# Machine-learning estimates for real and hypothetical materials (not calculations)

Calculations on a neutral Co vacancy in FeCo2Ni2Zn (P2/m) (Co-rich) with ML-DFT (r2SCAN) yield an energy of formation of 1.43 eV.

Calculations on non-crystalline Al21.6Y10Si6.9O61.4 with ML-r2SCAN with HSE06's shift (remark: a learned potential made the glass; this method failed a lab check) yield a predicted optical band gap (Tauc) of 6.05 eV.

With ML-r2SCAN with HSE06 band edges, we obtain for an oxygen vacancy in triclinic C17H14Cl2O4 (#2) (in the growth that favours it most) (remark: further charges may be stable) a formation energy with the Fermi level at midgap of 0.50 eV.

With ML-r2SCAN+rVV10 with HSE06 band edges, we obtain for P63/mmc NiAs(10-10) on R-3m Ba3As2O8(0001) (remark: this method failed a lab check) an Ec − EF at the interface of 4.72 eV.

With ML-DFT (r2SCAN), we obtain for SrCa2TeO6 (Pbam) a heat of formation of -2.56 eV per atom.

With ML-DFT (r2SCAN), we obtain for tetragonal Zr4MnC5 (#87) a shear modulus of elasticity of 163 GPa.

Calculations on monoclinic Y4Ge5Ru (#5) with ML-DFT (r2SCAN) yield a heat of formation of -0.82 eV per atom.

Calculations on cubic ScPd3(110) on KSmO2(0001) (R-3m) with ML-r2SCAN+rVV10 with HSE06 band edges (remark: this method failed a lab check; 4f levels left out) yield an Ec − EF at the interface of 3.88 eV.

Calculations on non-crystalline Si0.5B0.443N0.057:H (12 at.% H, 1.614 g/cc) with ML-DFT (r2SCAN) (remark: a learned potential made the glass) yield a static dielectric constant of 11.7.

With ML-DFT (r2SCAN), we obtain for a (101) slab of tetragonal SrGa4Si3 (#123) a vacuum work function of 3.15 eV.

With ML-RPBE, we obtain for a (0001) slab of rhombohedral CoTe (#166) a ΔE_O (RPBE) of 2.23 eV.

Calculations on P2/c ScNbO4(110) on P213 CoSi(110) with ML-r2SCAN+rVV10 (remark: this method failed a lab check) yield a work of separation of 1.20 J m⁻².